The (211) surface of ZnSnAs2 (I-42d) (from the bulk band edges) was studied in ML-HSE06, where its ionization energy equals 5.05 eV. Within ML-r2SCAN+rVV10, the (20-21) surface of Sr6PtSb2 (P-62m) is found to have a work function of 2.61 eV. Within ML-r2SCAN+rVV10, single-layer SnSe2 on a Co (10-10) electrode is found to have a unrelaxed work of separation of 4.91 J/m². an Al0.5625In0.4375As/Mg0.3125Hg0.6875S heterostructure grown on InP(001) was studied in ML-HSE06+SOC (remark: this method failed a lab check), where its hole barrier from the first layer into the second equals 0.70 eV. Within ML-r2SCAN, glassy Si0.58Mg0.22Y0.2O1.22N0.31 (remark: a learned potential made the glass) is found to have an estimated gap with tail states of 3.71 eV. Within ML-r2SCAN, the copper indium tantalum oxide Cu16In7TaO32 (C2, #5) is found to have a formation energy of -1.17 eV/atom. A Na-site vacancy (VNa) in sodium copper indium selenide Na6CuIn7Se14 (R3, #146) was studied in ML-HSE06 (remark: further charges may be stable), where its transition level above valence band (0/-1) equals 0.28 eV. the manganese sulfide Mn3S4 (P4/mmm, #123) was studied in ML-r2SCAN, where its shear modulus equals 24.8 GPa. IrO7V2 (C2/c, #15) was studied in ML-r2SCAN+rVV10, where its formation energy equals -1.96 eV/atom. Within ML-r2SCAN with HSE06 band edges, a film of Ru on F-terminated diamond (110) (remark: this method failed a lab check) is found to have an electron barrier of 1.27 eV. a CaSnO3/KSb0.5Nb0.5O3 heterostructure grown on CaSnO3(001) was studied in an ML model of a dielectric-dependent hybrid+SOC (remark: this method failed a lab check), where its hole barrier from the first layer into the second equals -0.34 eV. Within ML-r2SCAN, Ba2ZrTa2Zn2Ag3 (P3m1) is found to have an estimated band gap of 0.00 eV. The (11-21) surface of BaNi5 intermetallic (P6/mmm, #191) was studied in ML-r2SCAN, where its surface energy equals 1.23 J/m2. the scandium manganese fluoride ScMnF7 (P2_1/m, #11) was studied in ML-r2SCAN+U, where its hole mass equals 11.4 m_e. Tl (0001)/La2SiO5 (100) was studied in ML-r2SCAN+rVV10 (remark: this method failed a lab check), where its work of separation equals 0.61 J/m². single-layer GeS on an IrO2 (110) electrode was studied in ML-r2SCAN+rVV10 with HSE06 band edges (remark: this method failed a lab check), where its electron barrier equals 1.40 eV.